Formula  Space group  Theory  Result
potassium hexafluorohafnate  C2/c  ML-r²SCAN  mh* 14.3 m0
Cs2Mg2Be3F12  P213  ML-r²SCAN  mh* 31.0 m0
calcium hexafluorozirconate  Fm-3m  ML-r²SCAN  mh* 6.8 m0
Sr4BiInTi4O15  Cmmm  ML-r²SCAN  mh* 1.80 m0
C22H30MgO10  P-1  ML-r²SCAN  mh* 12.8 m0
C₁₀H₁₇N₃O₅  P-1  ML-r2SCAN+rVV10  mh* 11.2 m0
bismuth indate  P2₁  ML-r2SCAN+rVV10  mh* 3.2 m0
BiBN₂  Pmc2₁  ML-r²SCAN  mh* 0.51 m0
RbCs₂PO₄  Imm2  ML-r²SCAN  mh* 6.3 m0
Ba₃Sm₂GeTeIrO₉  P2₁/c  ML-r²SCAN  mh* 4.4 m0
ZnSiAsP  I2₁2₁2₁  ML-r2SCAN+rVV10, without spin-orbit coupling, averaged at 300 K, over all directions  average hole effective mass 0.42 m0
ScPrSiO₅  C2/c  ML-r²SCAN  mh* 2.29 m0